Predictions of a model fitted to DFT (not calculations)

Within ML-r²SCAN+rVV10, triclinic Rb2InNpCl8 (space group P-1, #2) is found to have a hole mass of 35 m_e. Within ML-RPBE, a (301)-oriented tetragonal BaCo8Sn2Au6 surface (space group I4/mmm, #139) is found to have an adsorption energy of S by RPBE of -1.44 eV. orthorhombic Ca2O3 (space group Cmcm, #63) was studied in ML-r²SCAN and r²SCAN+rVV10, where its static dielectric constant equals 12.8. melt-quenched amorphous Ge26.7Zr6.7O66.7 was studied in ML-r²SCAN+rVV10 (remark: a learned potential made the glass), where its Young's modulus equals 57 GPa. Within ML-r²SCAN, a (110)-oriented orthorhombic Hg2SrF6 surface (space group Cmce, #64) is found to have an ionization energy of 7.50 eV. In and Ta on each other's sites in InTaTe4 (space group P2/c) (charge: 0) was studied in ML-r²SCAN, where its energy to exchange two nearby atoms equals 1.25 eV. Within ML-r²SCAN, Ba2NiPd2 (space group Pn-3m) is found to have a plasma frequency of 1.93 eV. C2/c V2Se9(110) on I4/m Nb5Se4(100) was studied in ML-r²SCAN+rVV10 (remark: this method failed a lab check), where its work of separation equals 0.62 J/m². Within ML-r²SCAN+rVV10, the ZnAl2S4(110) (Fd-3m)/ScPdSb(110) (F-43m) interface (remark: this method failed a lab check) is found to have a work of separation of 1.03 J/m². A neutral N vacancy in Ba5ThN6 (space group C2/m) (N-rich) was studied in ML-r²SCAN, where its formation energy equals -0.39 eV. melt-quenched amorphous Al14.5Si13Y10.7O58.1N3.7 was studied in ML-HSE (remark: a learned potential made the glass), where its predicted gap with tail states equals 5.00 eV. Within ML-r²SCAN, the interchange of one Ba atom and one Sr atom in orthorhombic SrBaGe (space group Pnma, #62) (charge: 0) is found to have an energy to exchange two nearby atoms of 0.25 eV. a (10-14)-oriented rhombohedral Zn2FeAl3O8 surface (space group R-3m, #166) (from the bulk band edges) was studied in ML-r²SCAN+U, where its ionization energy equals 6.65 eV. Within ML-HSE, As on Si's site in Si(SO4)2 (space group C2/m) (remark: further charges may be stable) is found to have a transition level above valence band (+1/0) of 3.44 eV. Within ML-HSE, tetragonal PtInTaO6 (space group P42nm, #102) is found to have an electronic permittivity of 5.28. Within an ML model of a dielectric-dependent hybrid + SOC, the β-Al0.5In0.25Ga1.25O3–β-Al1.5Ga0.5O3 heterointerface, pseudomorphic on β-Al0.75In0.5Ga0.75O3(010) (remark: this method failed a lab check) is found to have an electron barrier from the first layer into the second of 1.14 eV. Within ML-r²SCAN, a-ZrZn (atomic ratio Zr:Zn = 88:12) (remark: a learned potential made the glass; the modulus is about 15% above a fully relaxed glass's) is found to have a Young's modulus of 66 GPa. orthorhombic LaMgAlS4 (space group C222, #21) was studied in ML-r²SCAN, where its formation energy equals -1.78 eV/atom. S vacancy in La4Ge3S12 (space group R3c) (in the growth that favours it most) was studied in ML-r²SCAN with HSE06 band edges (remark: further charges may be stable), where its formation energy with Fermi level in mid gap equals 0.92 eV. melt-quenched amorphous Zr30.8Al3O66.2 was studied in ML-r²SCAN (remark: a learned potential made the glass), where its static dielectric constant equals 22.9. monoclinic LaBi2Te4I (space group Pm, #6) was studied in ML-r²SCAN, where its bulk modulus equals 19.8 GPa. Within ML-r²SCAN+rVV10, melt-quenched amorphous Hf28.5Al5.8O65.7 (remark: a learned potential made the glass) is found to have a density of 8.72 g/cm³. Within ML-r²SCAN+rVV10, Os(0001) on WSi2(001) (molybdenum disilicide structure) (remark: this method failed a lab check) is found to have a work of separation of 4.83 J/m². triclinic Ti6AgO (space group P-1, #2) was studied in ML-r²SCAN, where its formation energy equals -0.71 eV/atom. a (111)-oriented cubic Ni8RuTe8 surface (space group Fm-3m, #225) was studied in ML-RPBE, where its adsorption energy of H by RPBE equals -0.13 eV. orthorhombic Sr4Y6ZrSi2Te4Se7 (space group C222, #21) was studied in ML-r²SCAN+rVV10, where its shear modulus equals 36.3 GPa. Within ML-r²SCAN+rVV10, amorphous Sn44Ta32P24 oxynitride with 47% N (remark: a learned potential made the glass) is found to have a Young's modulus of 95 GPa. amorphous Ti72Ir28 oxide was studied in ML-r²SCAN (remark: a learned potential made the glass), where its static dielectric constant equals 26.2. Li3AlAsP (space group P4/nbm) was studied in ML-HSE, where its predicted band gap equals 1.76 eV. Within ML-r²SCAN+rVV10, monoclinic K2CaCl6 (space group C2/m, #12) is found to have a mean electron effective mass of 3.7 m_e. the TaY/a-HfSiO4 interface, interfacial oxygen 4.5 nm⁻² was studied in ML-r²SCAN (remark: a learned potential made the glass), where its unrelaxed work of separation equals 2.55 J/m². Within ML-r²SCAN, rhombohedral Co2Ni3Pt (space group R-3m, #166) is found to have a plasma frequency of 5.98 eV.